# Approximate values from a learned model for materials that may not exist

Within an ML model of a learned potential, amorphous Ta2O5-doped SiO2 (1.5 mol% Ta2O5) is found to have a specific mass of 2.34 g cm⁻³.
Within ML-r2SCAN, amorphous ZrO2 with a SbCu overlayer (remark: a learned potential made the glass; this method failed a lab check) is found to have an effective work function of 4.57 eV.
Cu(001) bonded to Y2Si2O7(110) was studied in ML-r2SCAN+rVV10 with HSE06 band edges, where its φ_Bn equals 2.38 eV.
a Ti2Ga contact to diamond(110) was studied in ML-r2SCAN with HSE06 band edges (remark: this method failed a lab check), where its φ_Bn equals 4.29 eV.
Within ML-HSE06, a-Te58Ge28Sb14 (remark: a learned potential made the glass) is found to have an estimated E_g excluding tail states of 1.21 eV.
Within ML-r2SCAN, Pd6CoIn (space group Pm-3) is found to have a Drude plasma energy ħΩ_p of 3.87 eV.
the MgxZn1−xO (x = 0.125)/AlxGa1−xN (x = 0.0625) heterojunction, coherently strained to (0001)-oriented Al0.0625Ga0.9375N was studied in ML-HSE06 + SOC (remark: this method failed a lab check), where its barrier height for electrons going from Mg0.125Zn0.875O to Al0.0625Ga0.9375N equals 0.26 eV.
Within ML-PBEsol, a neutral vacant N site in Hf7Zr2N9 (space group Fm-3m) (μ_N at the N-rich limit) is found to have an E_form of 2.15 eV.
an YCuS2(100)/AgCuS(110) stack, coincidence cell 2 was studied in ML-r2SCAN+rVV10 (remark: this method failed a lab check), where its work of separation W_sep equals 0.72 J/m^2.
Within ML-r2SCAN, MnFe2GaN4 (space group I-42m) is found to have a bulk modulus B of 172 GPa.
Within ML-r2SCAN, amorphous Al2O3 with a crystalline Ti3Pt overlayer (remark: a learned potential made the glass) is found to have a rigid work of separation of 3.86 J/m^2.
Within ML-r2SCAN, the (010) surface of PdHf2O6 (space group Pnma) is found to have a surface formation energy of 1.49 J/m^2.
Within ML-r2SCAN+rVV10 with HSE06 band edges, ZnAl2O4(111) covered by V2AlC(0001) (remark: this method failed a lab check) is found to have a φ_Bn of 1.51 eV.
The (112) surface plane of HfPdGeAs (space group P4/nmm) was studied in ML-RPBE, where its ΔE_H (RPBE) equals -0.27 eV.
Within ML-r2SCAN with HSE06 band edges, F on O's site in Ca4LaO(BO3)3 (space group Cm) (remark: further charges may be stable) is found to have a (0/−1) defect level above the top of the valence band of 5.53 eV.
A dilute Co solute in Hf (space group P63/mmc) was studied in ML-r2SCAN, where its impurity solution energy relative to its pure element equals 1.07 eV.